Calculated results with some random noise added

Formula & Symmetry & System & Method & Remark & Result \\
\hline
monoclinic hafnium dioxide & - & Al–N defect pair (Al_Hf–N_O) & approximate HSE06 hybrid DFT & - & transition level above valence band (+2/-2) 2.36 eV \\
wurtzite AlN & P63mc & B on Al's site next to a vacancy of Al & approximate HSE06 hybrid DFT & B_Al–v_Al can rearrange into a lower defect & transition level above valence band (-2/-3) 3.17 eV \\
rock-salt magnesium monoxide & - & magnesium divacancy (Va_Mg–Va_Mg) & approximate HSE06 hybrid DFT & v_Mg–v_Mg(-4) may not be converged & transition level above valence band (-3/-4) 2.55 eV \\
monoclinic zirconium oxide & P21/c & Sr-on-Zr substitution (Sr_Zr) & approximate HSE06 hybrid DFT & the host may rearrange around Sr_Zr(0) & transition level above valence band (0/-2) 1.15 eV \\
theta-aluminium oxide & - & F–F defect pair (F_O–F_O) & approximate HSE06 hybrid DFT & - & transition level above valence band (-1/-2) 5.98 eV \\
β-trisilicon tetranitride & - & Hf–P defect pair (Hf_Si–P_Si) & approximate HSE06 hybrid DFT & - & transition level above valence band (+1/-1) 3.15 eV \\
zinc-blende ZnS & - & vacancy–H defect pair (Va_S–H_i) & approximate HSE06 hybrid DFT & - & transition level above valence band (+1/-1) 2.48 eV \\
bixbyite indium sesquioxide & - & W–H defect pair (W_In–H_i) & approximate HSE06 hybrid DFT & - & transition level above valence band (+4/+3) 1.94 eV \\
low quartz (silicon(IV) oxide) & - & Al–Sn defect pair (Al_Si–Sn_Si) & approximate HSE06 hybrid DFT & - & transition level above valence band (0/-1) 1.56 eV \\
rutile tin(IV) oxide & P42/mnm & Al–Al defect pair (Al_Sn–Al_Sn) & approximate HSE06 hybrid DFT & - & transition level above valence band (0/-1) 0.38 eV \\
4H-carborundum & - & As–vacancy defect pair (As_Si–Va_C) & approximate HSE06 hybrid DFT & - & transition level above valence band (+2/+1) 0.67 eV \\
diamond cubic elemental silicon & Fd-3m & Au–Bi defect pair (Au_Si–Bi_Si) & approximate HSE06 hybrid DFT & at or just beyond a band edge in HSE06 & transition level above valence band (+2/+1) 0.19 eV \\
wurtzite gallium mononitride & - & Mg–vacancy defect pair (Mg_Ga–Va_Ga) & approximate HSE06 hybrid DFT & Mg_Ga–v_Ga can rearrange into a lower defect & transition level above valence band (-1/-2) 0.99 eV \\
α-quartz germanium oxide & - & F–Hf defect pair (F_O–Hf_Ge) & approximate HSE06 hybrid DFT & F_O–Hf_Ge(-1) has rearranged away from the named sites & transition level above valence band (+1/-1) 4.57 eV \\
monoclinic gallia & - & Be–Li defect pair (Be_Ga–Li_Ga) & approximate HSE06 hybrid DFT & - & transition level above valence band (-1/-2) 1.93 eV \\
sinoite (disilicon dinitride oxide) & - & Al–B defect pair (Al_Si–B_Si) & approximate HSE06 hybrid DFT & - & transition level above valence band (+1/0) 0.08 eV \\
indium gallium zinc oxide & P2/m & Zn–vacancy defect pair (Zn_Ga–Va_In), ordered alloy phase & approximate HSE06 hybrid DFT & Zn_Ga–v_In(+1) can rearrange into a lower defect; the host may rearrange around Zn_Ga–v_In(+1); a lower state of Zn_Ga–v_In(+1) may be missing; Zn_Ga–v_In(0) can rearrange into a lower defect; the host may rearrange around Zn_Ga–v_In(0); Zn_Ga–v_In can rearrange into a lower defect & transition level above valence band (+1/0) 0.67 eV \\
h-boron nitride & P63/mmc & vacancy–H defect pair (Va_B–H_i) & approximate HSE06 hybrid DFT & - & transition level above valence band (-1/-2) 3.42 eV \\
zinc-blende gallium monoarsenide & - & Ga–N defect pair (Ga_As–N_As) & approximate HSE06 hybrid DFT & - & transition level above valence band (0/-1) 0.64 eV \\
ordered Hf0.5Zr0.5O2 & Pc & C–N defect pair (C_O–N_O), ordered alloy phase & approximate HSE06 hybrid DFT & the host may rearrange around C_O–N_O(+7); C_O–N_O(+7) may not be converged; C_O–N_O(+5) may not be converged; a level of C_O–N_O may be missing & transition level above valence band (+7/+5) 1 eV \\
diamond-cubic germanium & - & vacancy–O defect pair (Va_Ge–O_i) & approximate HSE06 hybrid DFT & - & transition level above valence band (-1/-2) 0.26 eV \\
cubic scandium(III) oxide & Ia-3 & oxygen divacancy (Va_O–Va_O) & approximate HSE06 hybrid DFT & - & transition level above valence band (+2/+1) 4.09 eV \\
hafnium(IV) silicate & I41/amd & H–H defect pair (H_i–H_i) & approximate HSE06 hybrid DFT & - & transition level above valence band (0/-2) 5.43 eV \\
2H-molybdenum(IV) sulfide & P63/mmc & N–vacancy defect pair (N_S–Va_Mo) & approximate HSE06 hybrid DFT & N_S–v_Mo(-1) can rearrange into a lower defect; N_S–v_Mo can rearrange into a lower defect & transition level above valence band (0/-1) 0.81 eV \\